crystal & symmetry & case & functional & remark & result \\
\hline
Al0.6875In0.3125P/In0.3125Al0.6875As0.8125P0.1875 heterostructure, (001) orientation, at the in-plane lattice constant of GaAs & - & - & ML-HSE06 + SOC & this method failed a lab check & electron barrier from the first layer into the second 0.21 eV \\
cubic Li10Ge2H30Pt3 & Fm-3m & (100) surface & ML-r²SCAN & - & surface energy 0.24 J/m2 \\
monoclinic BiGaO2 & P21/c & - & ML-HSE06 & - & estimated band gap 0.00 eV \\
amorphous La24As32Se44 & - & - & ML-r2SCAN+rVV10 & a learned potential made the glass & Young's modulus 35.0 GPa \\
melt-quenched amorphous SiYTaON (20.8 at.% Si, 11.9 at.% Y, 5.8 at.% Ta, 36.9 at.% O and 24.6 at.% N) & - & - & ML-r2SCAN with HSE06's shift & a learned potential made the glass; this method failed a lab check & estimated Tauc gap 3.90 eV \\
trigonal Cs4Tl6Cr5O20 & P3 & - & ML-r2SCAN+rVV10 & - & estimated band gap 2.59 eV \\
melt-quenched amorphous zirconium aluminum lead lutetium oxide (Al/(Zr+Al+Pb+Lu) = 0.19, Pb/(Zr+Al+Pb+Lu) = 0.19, Lu/(Zr+Al+Pb+Lu) = 0.18) & - & - & ML-r2SCAN with HSE06's shift & a learned potential made the glass; this method failed a lab check & estimated Tauc gap 4.00 eV \\
melt-quenched amorphous aluminum gallium titanium oxide (Ga/(Al+Ga+Ti) = 0.28, Ti/(Al+Ga+Ti) = 0.07) & - & - & ML-r2SCAN+rVV10 & a learned potential made the glass & Young's modulus 144 GPa \\